Task: estimate the ML-r2SCAN+rVV10 with HSE06 band edges result for a Co-for-Mg substitution in ordered Mg0.5Cd0.25Zn0.25Se [No. 121] (remark: further charges may be stable).
Answer: transition level above valence band (0/-1) 2.8 eV

Task: estimate the ML-r2SCAN meta-GGA result for NaLiBi2Te2Se2 [C2/m].
Answer: electronic permittivity by r2SCAN 12

Q: What does ML-r2SCAN meta-GGA give for the Fe3GaSc2 (310) surface [No. 212]?
A: The work function is 3.6 eV.

Q: What does ML-r2SCAN meta-GGA give for the AlInO3 (100) surface [No. 12] (from the bulk band edges)?
A: The ionization energy is 6.8 eV.

Task: estimate the ML-r2SCAN+rVV10 result for RuAl(110) on top of Sc2O3(110) (bixbyite type) (remark: this method failed a lab check).
Answer: work of separation 1.4 J/m²

Q: What does ML-r2SCAN+rVV10 give for a neutral Na vacancy defect in BaNa2Te2 [No. 62] (Na-rich limit)?
A: The formation energy is 2.5 eV.

Task: estimate the ML-r2SCAN meta-GGA result for Ta3Al2SbPb [Fm-3m].
Answer: estimated band gap 0.0 eV

Q: What does ML-HSE06 hybrid DFT give for ordered Mg0.25Zn0.75O [No. 215] (remark: without LO-TO splitting)?
A: The highest zone-center phonon frequency is 557 cm-1.

Task: estimate the ML-r2SCAN meta-GGA result for RuSi2Y [No. 11].
Answer: mean linear thermal expansion at 300 K 8 ppm/K

Task: estimate the ML-r2SCAN+rVV10 result for CsRbSSe2Si [No. 12].
Answer: formation energy -1.2 eV/atom

Task: estimate the ML-r2SCAN with hybrid band edges, after melting in r2SCAN result for an a-Sc2O3/GaP stack (remark: this method failed a lab check).
Answer: electron barrier 1.3 eV

Task: estimate the ML-r2SCAN meta-GGA result for NPtSr5 [No. 15].
Answer: formation energy -0.5 eV/atom

Task: estimate the ML-r2SCAN meta-GGA result for a neutral Sb vacancy defect in Pb2Pd3Sb [No. 194] (Sb-rich limit).
Answer: formation energy 1.9 eV

Q: What does ML-r2SCAN+rVV10 with HSE06 band edges give for single-layer TiS3 in contact with NiTe2 (remark: this method failed a lab check)?
A: The electron barrier is 0.3 eV.

Q: What does ML-r2SCAN meta-GGA give for Be2Nd2O5 [No. 12]?
A: The mean electron effective mass is 1.0 m_e.

Q: What does ML-r2SCAN meta-GGA give for As6C4S3Sc12Se2V2 [No. 8]?
A: The estimated band gap is 0.0 eV.

Task: estimate the ML-r2SCAN+rVV10 result for the Tm–Se antisite pair in orthorhombic TmAgSe2 [P2_12_12_1] (charge: 0).
Answer: energy to exchange two nearby atoms 7.2 eV

Task: estimate the ML-r2SCAN+rVV10 with HSE06 band edges result for RuAl(110) on top of In2O3(0001) (corundum structure).
Answer: electron barrier -0.5 eV

Task: estimate the ML-r2SCAN+rVV10 result for CsNaBSb2P2 [P-3].
Answer: mean electron effective mass 0.5 m_e

Q: What does ML-r2SCAN+rVV10 with HSE06 band edges give for an In-on-Sc antisite defect in InS2Sc [No. 160] (defect formation energy minimized over growth conditions) (remark: further charges may be stable)?
A: The formation energy with Fermi level in mid gap is 0.5 eV.

Q: What does ML-HSE06 hybrid DFT give for Cs2BaU2O7 [I4/mmm]?
A: The estimated band gap is 3.8 eV.

Task: estimate the ML-r2SCAN meta-GGA result for amorphous W44In38Bi18 oxide (remark: a learned potential made the glass).
Answer: static dielectric constant 15

Q: What does ML-HSE06 hybrid DFT give for olivine AsLiMnO4?
A: The electronic permittivity is 3.1.

Task: estimate the ML-r2SCAN meta-GGA result for Ca3O7Sn2 [No. 36].
Answer: mean electron effective mass 0.4 m_e

Q: What does an ML model of a dielectric-dependent hybrid + spin-orbit coupling give for a La0.5Y0.5Al0.5In0.5O3/PbHf0.25Ge0.75O3 heterostructure, pseudomorphic on KTaO3(001) (remark: this method failed a lab check)?
A: The electron barrier from the first layer into the second is -2.3 eV.

Task: estimate the ML-r2SCAN+rVV10 result for Li(110) on top of Pt2Si(101) (ThH2 type) (remark: this method failed a lab check).
Answer: work of separation 2.6 J/m²

Task: estimate the ML-r2SCAN+rVV10 result for the Ag7KRh8S16 (001) surface [No. 8] (from the bulk band edges).
Answer: ionization energy 4.0 eV

Q: What does ML-r2SCAN+rVV10 with HSE06 band edges give for single-layer GaS in contact with ZrC(100) (remark: this method failed a lab check)?
A: The electron barrier is 0.4 eV.

Q: What does ML-G0W0 with spin-orbit coupling give for O6Si2Zr [No. 136]?
A: The estimated band gap is 5.6 eV.

Task: estimate the ML model of a dielectric-dependent hybrid + spin-orbit coupling result for a K0.5Ag0.5NbO3/PbSnO3 heterostructure, pseudomorphic on LaScO3(001) (remark: this method failed a lab check).
Answer: electron barrier from the first layer into the second 0.5 eV

Q: What does ML-r2SCAN+rVV10 give for CaGe2Se4S3F14 [P3]?
A: The estimated band gap is 2.1 eV.

Q: What does ML-HSE06 hybrid DFT give for the LuNbO3 (121) surface [No. 61] (from the bulk band edges)?
A: The ionization energy is 4.4 eV.